Calculated results with some random noise added

{"compound": "wurtzite AlN", "system": "Ge on Al's site next to Li on Al's site", "method": "approximate HSE06", "0/-1 level, VBM-referenced [eV]": 1.98}
{"compound": "cubic BAs", "space_group": "F-43m", "system": "boron vacancy", "method": "approximate HSE06", "transition level above valence band (-1/-2) [eV]": 1.47}
{"compound": "alpha-Al2O3", "space_group": "R-3c", "system": "1NN complex of Hf at a site normally held by Al with a vacancy left by a missing O atom", "method": "approximate HSE06", "location of ε(+1/0) above the valence band edge [eV]": 5.43}
{"compound": "4H-SiC", "space_group": "P63mc", "system": "Be on Si's site next to F on C's site", "method": "approximate HSE06", "+1/-1 level, VBM-referenced [eV]": 2.29}
{"compound": "α-quartz SiO2", "space_group": "P3221", "system": "H_i interstitial beside a Mg atom occupying a Si site", "method": "approximate HSE06", "remark": "the host may rearrange around Mg_Si–H_i(+2); the host may rearrange around Mg_Si–H_i(+1)", "ε(+2/+1) − E_V [eV]": 0.38}
{"compound": "wurtzite GaN", "space_group": "P63mc", "system": "boron substituting for gallium next to an extra, interstitial nitrogen atom", "method": "approximate HSE06", "ε(+3/+2) referenced to the valence band edge [eV]": 0.14}
{"compound": "zinc-blende InP", "space_group": "F-43m", "system": "Sn at a site normally held by In adjacent to S occupying one P site", "method": "approximate HSE06", "transition level above valence band (+2/0) [eV]": 1.48}
{"compound": "HfZrO4", "space_group": "Pc", "system": "Al in place of one Zr atom, an ordered alloy", "method": "approximate HSE06", "0/-1 thermodynamic level (from VBM) [eV]": 0.56}
{"compound": "monoclinic ZrO2", "space_group": "P21/c", "system": "interstitial fluorine", "method": "approximate HSE06", "remark": "the host may rearrange around F_i(0); F_i can rearrange into a lower defect", "0/-1 level, VBM-referenced [eV]": 1.54}
{"compound": "monoclinic Ga2O3", "system": "F_O-Ge_Ga pair", "method": "approximate HSE06", "thermodynamic charge transition level (+2/0) from the valence band [eV]": 3.28}
{"compound": "β-Si3N4", "system": "C substituting for Si paired with O substituting for N at nearest-neighbour distance", "method": "approximate HSE06", "transition level above valence band (-1/-2) [eV]": 4.56}
{"compound": "zinc-blende CdTe", "space_group": "F-43m", "system": "phosphorus in place of one tellurium atom paired with a cadmium vacancy", "method": "approximate HSE06", "remark": "the host may rearrange around P_Te–v_Cd(+1); the host may rearrange around P_Te–v_Cd(-1); P_Te–v_Cd can rearrange into a lower defect", "E(+1/-1) − E_VBM [eV]": 0.51}